Estimated by a model fitted to DFT

{"formula": "monoclinic ZrO2", "sg": "P21/c", "case": "Ba on Zr's site next to interstitial F", "xc": "surrogate hybrid DFT (HSE06)", "pair binding energy for EF at midgap (energy released on pairing) [eV]": 0.47}
{"formula": "baddeleyite-type HfO2", "case": "N–Lu complex (N_O–Lu_Hf)", "xc": "ML-predicted hybrid DFT (HSE06)", "pair binding energy for (Lu_Hf-N_O)′′ formed from Lu_Hf′ + N_O′ (energy released on pairing) [eV]": -0.42}
{"formula": "2H-AlN", "case": "In–As complex (In_Al–As_N)", "xc": "ML-hybrid DFT (HSE06)", "pair binding energy for EF at midgap (energy released on pairing) [eV]": -0.07}
{"formula": "low quartz (SiO2)", "case": "O–F complex (O_i–F_O)", "xc": "ML-predicted hybrid DFT (HSE06)", "pair binding energy for EF at the CBM (energy released on pairing) [eV]": 0.29}
{"formula": "B3 AlAs", "case": "Sr–Hf complex (Sr_Al–Hf_Al)", "xc": "surrogate hybrid DFT (HSE06)", "pair binding energy for neutral defects (energy released on pairing) [eV]": 1.89}
{"formula": "rutile GeO2", "case": "Ni–N complex (Ni_i–N_O)", "xc": "ML-estimated hybrid DFT (HSE06)", "pair binding energy for EF at the CBM (energy released on pairing) [eV]": 0.55}
{"formula": "3C-SiC", "case": "Ni–Na complex (Ni_i–Na_Si)", "xc": "ML-estimated hybrid DFT (HSE06)", "pair binding energy for (Na_Si-Ni_i)′′ formed from Na_Si′′ + Ni_i^× (energy released on pairing) [eV]": 1.21}
{"formula": "2H-WSe2", "case": "F–Hf complex (F_i–Hf_W)", "xc": "ML-hybrid DFT (HSE06)", "pair binding energy for EF at midgap (energy released on pairing) [eV]": -0.22}
{"formula": "rhombohedral AlLaO3", "sg": "R-3c", "case": "S–Re complex (S_O–Re_Al)", "xc": "estimated hybrid DFT (HSE06)", "pair binding energy for (Re_Al-S_O)^× formed from Re_Al^× + S_O^× (energy released on pairing) [eV]": 0.47}
{"formula": "cubic GaP", "case": "Zn–Ca complex (Zn_Ga–Ca_Ga)", "xc": "surrogate hybrid DFT (HSE06)", "pair binding energy for neutral defects (energy released on pairing) [eV]": 0.1}
{"formula": "alpha-Al2O3", "sg": "R-3c", "case": "K–Fe complex (K_i–Fe_Al)", "xc": "ML-hybrid DFT (HSE06)", "pair binding energy for (Fe_Al-K_i)′′ formed from Fe_Al′ + K_i′ (energy released on pairing) [eV]": 1.52}
{"formula": "cubic diamond (C)", "case": "P–Ga complex (P_C–Ga_C)", "xc": "ML-hybrid DFT (HSE06)", "pair binding energy for (Ga_C-P_C)^× formed from Ga_C′ + P_C^• (energy released on pairing) [eV]": -0.34}
{"formula": "zinc-blende GaAs", "sg": "F-43m", "case": "vacancy–Se complex (V_Ga–Se_As)", "xc": "ML-predicted hybrid DFT (HSE06)", "pair binding energy for (Se_As-V_Ga)′ formed from Se_As^• + V_Ga′′ (energy released on pairing) [eV]": 1.17}
{"formula": "ZnGaInO4", "sg": "P2/m", "case": "Mg–Hf complex (Mg_Ga–Hf_In), compositionally ordered alloy", "xc": "ML-predicted hybrid DFT (HSE06)", "pair binding energy for EF at the CBM (energy released on pairing) [eV]": 0.41}
{"formula": "ordered Hf0.5Zr0.5O2", "sg": "Pc", "case": "Si–Cu complex (Si_Zr–Cu_Hf), compositionally ordered alloy", "xc": "surrogate hybrid DFT (HSE06)", "pair binding energy for (Cu_Hf-Si_Zr)′′′ formed from Cu_Hf′′′ + Si_Zr^× (energy released on pairing) [eV]": 0.72}
{"formula": "MgO", "sg": "Fm-3m", "case": "As on O's site next to a vacancy of O", "xc": "ML-estimated hybrid DFT (HSE06)", "pair binding energy for (As_O-V_O)^• formed from As_O^× + V_O^• (energy released on pairing) [eV]": 1.56}
{"formula": "diamond-cubic Ge", "sg": "Fd-3m", "case": "K–P complex (K_i–P_Ge)", "xc": "ML-predicted hybrid DFT (HSE06)", "pair binding energy for (P_Ge-K_i)^•• formed from P_Ge^• + K_i^• (energy released on pairing) [eV]": -0.29}
{"formula": "β-Ga2O3", "case": "Ni–Zn complex (Ni_i–Zn_Ga)", "xc": "surrogate hybrid DFT (HSE06)", "pair binding energy for (Zn_Ga-Ni_i)′ formed from Zn_Ga′ + Ni_i^× (energy released on pairing) [eV]": 0.39}
{"formula": "cubic ZnS", "case": "N–Ba complex (N_S–Ba_Zn)", "xc": "surrogate hybrid DFT (HSE06)", "pair binding energy for (Ba_Zn-N_S)^× formed from Ba_Zn^× + N_S^× (energy released on pairing) [eV]": 0.7}
{"formula": "HfSiO4", "sg": "I41/amd", "case": "C on O's site next to a vacancy of Hf", "xc": "ML-estimated hybrid DFT (HSE06)", "pair binding energy for (C_O-V_Hf)^•• formed from C_O^•••• + V_Hf′′ (energy released on pairing) [eV]": 8.02}
{"formula": "wurtzite GaN", "sg": "P63mc", "case": "Se on N's site next to interstitial Ga", "xc": "ML-hybrid DFT (HSE06)", "pair binding energy for neutral defects (energy released on pairing) [eV]": -0.15}
{"formula": "anatase TiO2", "sg": "I41/amd", "case": "H–Ca complex (H_i–Ca_Ti)", "xc": "estimated hybrid DFT (HSE06)", "pair binding energy for EF at midgap (energy released on pairing) [eV]": 0.24}
{"formula": "tetragonal SrTiO3", "sg": "I4/mcm", "case": "Mn on Ti's site next to interstitial Cu", "xc": "surrogate hybrid DFT (HSE06)", "pair binding energy for neutral defects (energy released on pairing) [eV]": 2.05}
{"formula": "cubic Sc2O3", "sg": "Ia-3", "case": "Si–Be complex (Si_Sc–Be_Sc)", "xc": "ML-hybrid DFT (HSE06)", "pair binding energy for (Be_Sc-Si_Sc)^× formed from Be_Sc′ + Si_Sc^• (energy released on pairing) [eV]": 0.73}